Output of a DFT surrogate for real and hypothetical materials (not simulated directly)

amorphous Ti34La34Hf32 oxide by ML-r²SCAN+rVV10 (remark: a learned potential made the glass) -> Young's modulus 109 GPa
amorphous P13Ge21As14Se52 by ML-r²SCAN+rVV10 (remark: a learned potential made the glass) -> Young's modulus 20.2 GPa
silicon barium phosphorus oxide glass (Si0.58Ba0.24P0.18O1.85) by ML-r²SCAN+rVV10 (remark: a learned potential made the glass) -> Young's modulus 48.9 GPa
amorphous Ga36Sb5As46S13 by ML-r²SCAN+rVV10 (remark: a learned potential made the glass) -> Young's modulus 57 GPa
silicon magnesium lanthanum oxide glass (Si0.67Mg0.26La0.07O1.705) by ML-r²SCAN+rVV10 (remark: a learned potential made the glass) -> Young's modulus 78 GPa
silicon lead barium tellurium oxide glass (Si0.48Pb0.27Ba0.17Te0.08O1.56) by ML-r²SCAN+rVV10 (remark: a learned potential made the glass) -> Young's modulus 43.6 GPa
niobium silicon barium tantalum oxide glass (Nb0.52Si0.26Ba0.18Ta0.04O2.1) by ML-r²SCAN+rVV10 (remark: a learned potential made the glass) -> Young's modulus 59 GPa
titanium aluminum zirconium oxide glass (Ti0.36Al0.34Zr0.3O1.83) by ML-r²SCAN+rVV10 (remark: a learned potential made the glass) -> Young's modulus 139 GPa